Calculated results with some random noise added

{"compound": "sapphire (Al2O3)", "system": "Ti_Al-Y_Al associate", "method": "approximate HSE06", "charge-state transition level (0/−1) referenced to the VBM [eV]": 5.82}
{"compound": "monoclinic HfO2", "space_group": "P21/c", "system": "C on O's site next to Mg on Hf's site", "method": "approximate HSE06", "charge-state transition level (+1/0) referenced to the VBM [eV]": 3.22}
{"compound": "alpha-quartz SiO2", "space_group": "P3221", "system": "S on O's site next to interstitial Na", "method": "approximate HSE06", "charge-state transition level (0/−1) referenced to the VBM [eV]": 5.94}
{"compound": "beta-Si3N4", "system": "C_N-O_N associate", "method": "approximate HSE06", "remark": "C_N–O_N(-1) has rearranged away from the named sites; the host may rearrange around C_N–O_N(-1); C_N–O_N(-2) has rearranged away from the named sites; the host may rearrange around C_N–O_N(-2)", "charge-state transition level (−1/−2) referenced to the VBM [eV]": 4.87}
{"compound": "monoclinic ZrO2", "space_group": "#14", "system": "Ga_Zr-Si_Zr associate", "method": "approximate HSE06", "remark": "the host may rearrange around Ga_Zr–Si_Zr(+1)", "charge-state transition level (+1/0) referenced to the VBM [eV]": 1.28}
{"compound": "zinc-blende CdTe", "system": "Ag_Cd-V_Cd associate", "method": "approximate HSE06", "remark": "Ag_Cd–v_Cd(-3) is lower with its parts further apart; Ag_Cd–v_Cd can rearrange into a lower defect", "charge-state transition level (−2/−3) referenced to the VBM [eV]": 1.07}
{"compound": "Ge-I", "system": "Ga_Ge-In_Ge associate", "method": "approximate HSE06", "charge-state transition level (−1/−2) referenced to the VBM [eV]": 0.47}
{"compound": "4H-SiC", "system": "Ga_Si-C_i associate", "method": "approximate HSE06", "charge-state transition level (0/−1) referenced to the VBM [eV]": 1.94}
{"compound": "wurtzite AlN", "system": "S_N-Zn_Al associate", "method": "approximate HSE06", "charge-state transition level (+1/0) referenced to the VBM [eV]": 0.26}
{"compound": "hafnium zirconium oxide (HfZrO4)", "space_group": "#7", "system": "Ta_Hf defect, chemically ordered alloy", "method": "approximate HSE06", "remark": "some electrons of Ta_Hf(-3) may be the host's own; some electrons of Ta_Hf(-4) may be the host's own", "charge-state transition level (−3/−4) referenced to the VBM [eV]": 5.34}
{"compound": "diamond (C)", "system": "Mg_C-P_C associate", "method": "approximate HSE06", "charge-state transition level (+1/0) referenced to the VBM [eV]": 2.19}
{"compound": "BN", "space_group": "#216", "system": "S_N-V_N associate", "method": "approximate HSE06", "remark": "S_N–v_N can rearrange into a lower defect; at or just beyond a band edge in HSE06", "charge-state transition level (+3/+2) referenced to the VBM [eV]": -0.15}